Estimated by a model fitted to DFT

With ML-r2SCAN+rVV10, we obtain for I4/mmm Pt2Si(100) on R-3m RbLuSe2(10-14) (remark: this method failed a lab check: work of separation) an ideal work of separation (W_sep) of 1 J/m2. With ML-r2SCAN+rVV10, we obtain for a LaPd₃ (100) [Pm3̄m]/LuMg (110) [Pm3̄m] junction an ideal work of separation (W_sep) of 4.1 J/m2. With ML-r2SCAN+rVV10, we obtain for a CuAu (101) [P4/mmm]/TiC (100) [Fm3̄m] junction an ideal work of separation (W_sep) of 2 J/m2. With ML-r2SCAN+rVV10, we obtain for a Nb₂GaC (0001) [P6₃/mmc]/RbAlF₄ (001) [P4/mbm] junction (remark: this method failed a lab check: work of separation) an ideal work of separation (W_sep) of 0.1 J/m2. With ML-r2SCAN+rVV10, we obtain for P63/mmc Os(0001) on R-3m AgScO2(01-12) (remark: this method failed a lab check: work of separation) an ideal work of separation (W_sep) of 1.6 J/m2. Calculations on P6/mmm NdGa2(10-12) on P213 FeSi(100) with ML-r2SCAN+rVV10 (remark: this method failed a lab check: work of separation) yield an ideal work of separation (W_sep) of 3.2 J/m2. Calculations on a VIr₃ (100) [Pm3̄m]/TiS₃ (001) [P2₁/m] junction with ML-r2SCAN+rVV10 (remark: this method failed a lab check: work of separation) yield an ideal work of separation (W_sep) of 2.7 J/m2. With ML-r2SCAN+rVV10, we obtain for a LiGa (111) [Fd3̄m]/HfGe₂ (010) [Cmcm] junction an ideal work of separation (W_sep) of 1.4 J/m2. Calculations on Pm-3m SrHg(110) on R-3m NaInSe2(10-14) with ML-r2SCAN+rVV10 (remark: this method failed a lab check: work of separation) yield an ideal work of separation (W_sep) of 1 J/m2. With ML-r2SCAN+rVV10, we obtain for Fd-3m TiW(100) [bcc (100)] on P6/mmm ZrB2(10-11) an ideal work of separation (W_sep) of 3.9 J/m2. Calculations on a HfW₂ (100) [Fd3̄m]/Sr₃Ti₂O₇ (001) [I4/mmm] junction with ML-r2SCAN+rVV10 (remark: this method failed a lab check: work of separation) yield an ideal work of separation (W_sep) of 2.1 J/m2. Calculations on a LuRh₂ (110) [Fd3̄m]/PdHg (110) [P4/mmm] junction with ML-r2SCAN+rVV10 yield an ideal work of separation (W_sep) of 2.7 J/m2. Calculations on a RuAl (100) [Pm3̄m]/LaSeF (101̄4) [P6₃/mmc] junction with ML-r2SCAN+rVV10 (remark: this method failed a lab check: work of separation) yield an ideal work of separation (W_sep) of 2.2 J/m2. With ML-r2SCAN+rVV10, we obtain for a Ba₂NF (101̄4) [R3̄m]/BeTe (100) [F4̄3m] junction an ideal work of separation (W_sep) of 1.7 J/m2. With ML-r2SCAN+rVV10, we obtain for Fm-3m CaO(100) on Pna21 ZnSiN2(100) an ideal work of separation (W_sep) of 1.2 J/m2. With ML-r2SCAN+rVV10, we obtain for a TaB₂ (101̄2) [P6/mmm]/InGaSb₂ (001) [P4̄m2] [zincblende (100)] junction (remark: this method failed a lab check: work of separation) an ideal work of separation (W_sep) of 2.3 J/m2. With ML-r2SCAN+rVV10, we obtain for a ZnGeN₂ (010) [Pna2₁]/As₂Te₃ (001) [C2/m] junction an ideal work of separation (W_sep) of 0.6 J/m2. With ML-r2SCAN+rVV10, we obtain for Cmc21 WP2(010) on I4/mmm MoSi2(101) an ideal work of separation (W_sep) of 2.1 J/m2. With ML-r2SCAN+rVV10, we obtain for a WP₂ (111) [Cmc2₁]/IrGe (001) [Pnma] junction an ideal work of separation (W_sep) of 3 J/m2. Calculations on a Ta (100) [Im3̄m]/ZnSe (110) [F4̄3m] junction with ML-r2SCAN+rVV10 (remark: this method failed a lab check: work of separation) yield an ideal work of separation (W_sep) of 2.4 J/m2. With ML-r2SCAN+rVV10, we obtain for an InTe (111) [Fm3̄m]/Ti₂O₃ (0001) [R3̄c] junction an ideal work of separation (W_sep) of 1.5 J/m2. Calculations on a CuTe (001) [Pmmn]/NbIr (110) [P4/mmm] junction with ML-r2SCAN+rVV10 yield an ideal work of separation (W_sep) of 1.9 J/m2. Calculations on P42/mnm MoO2(101) on P6222 NbGe2(0001) with ML-r2SCAN+rVV10 yield an ideal work of separation (W_sep) of 2.2 J/m2. With ML-r2SCAN+rVV10, we obtain for a Sb (0001) coating on YB₂ (101̄1) (remark: this method has passed no lab check, and failed one on pairs that react) a separation work of 1.2 J/m2.